Machine-learning estimates for materials that may not exist (not calculations):

With ML-r2SCAN meta-GGA, we obtain for hafnium zirconium magnesium oxide glass (Zr/(Hf+Zr+Mg) = 0.27, Mg/(Hf+Zr+Mg) = 0.07) (remark: a learned potential made the glass) a static relative permittivity of 20.3. With ML-r2SCAN meta-GGA, we obtain for amorphous Ge72In20Si8 oxide (remark: a learned potential made the glass) a static relative permittivity of 7.9. With ML-r2SCAN meta-GGA, we obtain for amorphous Mg54Se46 oxide (remark: a learned potential made the glass) a static relative permittivity of 8.9. With ML-r2SCAN meta-GGA, we obtain for S-Sb-Se glass (40 at.% Sb and 15 at.% Se, balance S) (remark: a learned potential made the glass) a static relative permittivity of 23.6. With ML-r2SCAN meta-GGA, we obtain for silicon indium potassium oxide glass (In/(Si+In+K) = 0.17, K/(Si+In+K) = 0.11) (remark: a learned potential made the glass) a static relative permittivity of 5.84. Calculations on zinc germanium hafnium tungsten oxide glass (Ge/(Zn+Ge+Hf+W) = 0.19, Hf/(Zn+Ge+Hf+W) = 0.15, W/(Zn+Ge+Hf+W) = 0.05) with ML-r2SCAN meta-GGA (remark: a learned potential made the glass) yield a static relative permittivity of 13.4. With ML-r2SCAN meta-GGA, we obtain for SiZrON glass (25.9 at.% Si, 12.2 at.% Zr, 33.4 at.% O and 28.5 at.% N) (remark: a learned potential made the glass) a static relative permittivity of 11.5. With ML-r2SCAN meta-GGA, we obtain for Se-Te-Sb glass (13 at.% Te and 4 at.% Sb, balance Se) (remark: a learned potential made the glass) a static relative permittivity of 13.1. Calculations on amorphous Hf62Si26Sc12 oxynitride with 18% N with ML-r2SCAN meta-GGA (remark: a learned potential made the glass) yield a static relative permittivity of 16.0. Calculations on tantalum aluminum phosphorus oxide glass (Al/(Ta+Al+P) = 0.26, P/(Ta+Al+P) = 0.25) with ML-r2SCAN meta-GGA (remark: a learned potential made the glass) yield a static relative permittivity of 9.8. With ML-r2SCAN meta-GGA, we obtain for GaHfON glass (22.2 at.% Ga, 19.7 at.% Hf, 29.1 at.% O and 29.1 at.% N) (remark: a learned potential made the glass) a static relative permittivity of 18.5. Calculations on amorphous Al73Y16Hf11 oxynitride with 41% N with ML-r2SCAN meta-GGA (remark: a learned potential made the glass) yield a static relative permittivity of 12.7. Calculations on amorphous Al91P9 oxide with ML-r2SCAN meta-GGA (remark: a learned potential made the glass) yield a static relative permittivity of 7.8. Calculations on silicon aluminum phosphorus oxide glass (Al/(Si+Al+P) = 0.44, P/(Si+Al+P) = 0.06) with ML-r2SCAN meta-GGA (remark: a learned potential made the glass) yield a static relative permittivity of 5.17. With ML-r2SCAN meta-GGA, we obtain for lanthanum scandium hafnium silicon oxide glass (Sc/(La+Sc+Hf+Si) = 0.16, Hf/(La+Sc+Hf+Si) = 0.15, Si/(La+Sc+Hf+Si) = 0.07) (remark: a learned potential made the glass) a static relative permittivity of 22.9. Calculations on hafnium aluminum tellurium oxide glass (Al/(Hf+Al+Te) = 0.29, Te/(Hf+Al+Te) = 0.07) with ML-r2SCAN meta-GGA (remark: a learned potential made the glass) yield a static relative permittivity of 16.2. With ML-r2SCAN meta-GGA, we obtain for titanium hafnium phosphorus oxide glass (Hf/(Ti+Hf+P) = 0.33, P/(Ti+Hf+P) = 0.11) (remark: a learned potential made the glass) a static relative permittivity of 20.3. With ML-r2SCAN meta-GGA, we obtain for Te-Si-O glass (cation ratio Te:Si = 63:37) (remark: a learned potential made the glass) a static relative permittivity of 13.1. With ML-r2SCAN meta-GGA, we obtain for amorphous Bi89Zr11 oxynitride with 29% N (remark: a learned potential made the glass) a static relative permittivity of 27.4. Calculations on amorphous Ga45Sn33Sr22 oxide with ML-r2SCAN meta-GGA (remark: a learned potential made the glass) yield a static relative permittivity of 12.7. With ML-r2SCAN meta-GGA, we obtain for silicon lanthanum oxide glass (La/(Si+La) = 0.5) (remark: a learned potential made the glass) a static relative permittivity of 14.0. Calculations on NbHfSiON glass (13.1 at.% Nb, 10.2 at.% Hf, 8.6 at.% Si, 64.1 at.% O and 4.1 at.% N) with ML-r2SCAN meta-GGA (remark: a learned potential made the glass) yield a static relative permittivity of 14.5. With ML-r2SCAN meta-GGA, we obtain for amorphous Hf76Zr24 oxynitride with 6% N (remark: a learned potential made the glass) a static relative permittivity of 21.2. Calculations on Si-H-Cu-O glass (21 at.% H, 14 at.% Cu and 5 at.% O, balance Si, 2.303 g/cm3) with ML-r2SCAN meta-GGA (remark: a learned potential made the glass) yield a static relative permittivity of 15.0.